Surrogate-model predictions

When the O–vacancy complex (O$_{i}$–V$_{Hf}$) in monoclinic HfO$_2$ is calculated with surrogate HSE06 (remark: shallow levels aren't counted), the (0/-2) defect level below the bottom of the conduction band is 3.71 eV.
We ran ML-HSE06 on the Sc–Cu complex (Sc$_{La}$–Cu$_{Al}$) in rhombohedral LaAlO$_3$ (space group No. 167) and found that its complex binding energy (isolated defects minus complex) for n-type limit, E$_F$ = E$_c$ is 0.21 eV.
We ran ML-predicted HSE06 on the Co–N complex (Co$_{i}$–N$_{O}$) in HfZrO$_4$ (space group No. 7) (ordered arrangement of the alloy atoms) and found that its complex binding energy (isolated defects minus complex) for Fermi level at the host's own trapped hole's level is -2.71 eV.
When the Te–Mg complex (Te$_{N}$–Mg$_{Ga}$) in hexagonal GaN is calculated with ML-HSE06, the complex binding energy (isolated defects minus complex) for Mg$_{Ga}^{0}$ + Te$_{N}^{+2}$ + h⁺ -> (Mg$_{Ga}$-Te$_{N}$)$^{+3}$ is 1.8 eV.
We ran ML-estimated HSE06 on the K–Sr complex (K$_{i}$–Sr$_{Ge}$) in α-quartz GeO$_2$ (space group No. 152) and found that its complex binding energy (isolated defects minus complex) for Sr$_{Ge}^{-1}$ + K$_{i}^{+1}$ -> (Sr$_{Ge}$-K$_{i}$)$^{0}$ is 1.62 eV.
When the P–Cl complex (P$_{Zn}$–Cl$_{Se}$) in cubic ZnSe is calculated with surrogate HSE06, the complex binding energy (isolated defects minus complex) for Cl$_{Se}^{+1}$ + P$_{Zn}^{-1}$ -> (Cl$_{Se}$-P$_{Zn}$)$^{0}$ is 1.12 eV.
We ran ML-HSE06 on the C–Al complex (C$_{i}$–Al$_{Ca}$) in fluorite CaF$_2$ and found that its complex binding energy (isolated defects minus complex) for E$_F$ = E$_v$ + E$_g$/2 is 1.05 eV.
When diffusion of C-site K via C vacancies in 3C-SiC (+1 charge state) is calculated with ML-predicted r²SCAN, the migration barrier is 5.49 eV.
We ran ML-predicted HSE06 on the Pt–Be complex (Pt$_{Si}$–Be$_{Si}$) in diamond cubic Si and found that its complex binding energy (isolated defects minus complex) for Be$_{Si}^{-2}$ + Pt$_{Si}^{+2}$ -> (Be$_{Si}$-Pt$_{Si}$)$^{0}$ is 1.93 eV.
When the Li–Mn complex (Li$_{i}$–Mn$_{Si}$) in β-Si$_3$N$_4$ is calculated with ML-HSE06 (remark: shallow levels aren't counted), the (+1/0) defect level below the bottom of the conduction band is 4.51 eV.
We ran estimated HSE06 on Na on Al's site next to S on N's site in wurtzite AlN (space group P63mc) and found that its complex binding energy (isolated defects minus complex) for E$_F$ = E$_v$ + E$_g$/2 is 1.45 eV.
We ran ML-HSE06 on the Ta–Ga complex (Ta$_{W}$–Ga$_{S}$) in tungstenite (WS$_2$) (space group No. 194) and found that its complex binding energy (isolated defects minus complex) for neutral pair from neutral constituents is 0.92 eV.
We ran estimated HSE06 on the Li–Si complex (Li$_{i}$–Si$_{Ga}$) in beta-Ga$_2$O$_3$ (space group No. 12) and found that its complex binding energy (isolated defects minus complex) for Si$_{Ga}^{+1}$ + Li$_{i}^{+1}$ -> (Si$_{Ga}$-Li$_{i}$)$^{+2}$ is -0.36 eV.
When the Ta–Fe complex (Ta$_{Ti}$–Fe$_{Sr}$) in tetragonal SrTiO$_3$ (space group No. 140) is calculated with surrogate HSE06, the complex binding energy (isolated defects minus complex) for Fe$_{Sr}^{+1}$ + Ta$_{Ti}^{+1}$ -> (Fe$_{Sr}$-Ta$_{Ti}$)$^{+2}$ is -0.04 eV.
When the Li–Ba complex (Li$_{i}$–Ba$_{Si}$) in alpha-quartz SiO$_2$ (space group No. 154) is calculated with ML-predicted HSE06, the complex binding energy (isolated defects minus complex) for n-type limit, E$_F$ = E$_c$ is 0.87 eV.
When interstitial Cr next to interstitial O in zinc-blende SiGe (space group F-43m) (an ordered alloy) is calculated with estimated HSE06 (remark: shallow levels aren't counted), the (+1/0) defect level above the top of the valence band is 0.78 eV.
When Ti$_{i}$ diffusion in diamond-cubic Ge (+3 charge state) is calculated with surrogate r²SCAN, the migration barrier is 1.17 eV.
When Co migration by the interstitial mechanism in Al2O3 (space group R-3c) (corundum, charge 0) is calculated with estimated r²SCAN, the migration barrier is 1.75 eV.
We ran ML-estimated HSE06 on the Y–Ti complex (Y$_{Ga}$–Ti$_{Ga}$) in cubic GaAs and found that its complex binding energy (isolated defects minus complex) for Ti$_{Ga}^{+1}$ + Y$_{Ga}^{0}$ -> (Ti$_{Ga}$-Y$_{Ga}$)$^{+1}$ is 0.1 eV.
When Mn on Y's site next to interstitial H in cubic Y2O3 (space group Ia-3) is calculated with ML-predicted HSE06 (remark: shallow levels aren't counted), the (0/-2) defect level below the bottom of the conduction band is 1.7 eV.
When the Ta–Lu complex (Ta$_{Sc}$–Lu$_{Sc}$) in cubic Sc$_2$O$_3$ (space group No. 206) is calculated with ML-HSE06 (remark: shallow levels aren't counted), the (0/-2) defect level above the top of the valence band is 5.47 eV.
We ran surrogate r²SCAN on Bi$_{i}$ diffusion in rhombohedral LiTaO$_3$ (+5 charge state) and found that its migration barrier is 3.71 eV.
When the Ti–Mg complex (Ti$_{Ga}$–Mg$_{Ga}$) in zinc blende GaP (space group No. 216) is calculated with surrogate HSE06, the complex binding energy (isolated defects minus complex) for E$_F$ = E$_v$ + E$_g$/2 is 0.31 eV.
When the Cu–N complex (Cu$_{i}$–N$_{O}$) in zincite (ZnO) is calculated with ML-estimated HSE06 (remark: shallow levels aren't counted), the (+2/+1) defect level above the top of the valence band is 0.38 eV.